Learned estimates of DFT results for known or invented materials (not first-principles results).

With ML-DFT-r2SCAN, we obtain for amorphous Sc60Si40 oxide (remark: a learned potential made the glass) a formation energy of -3.34 eV per atom.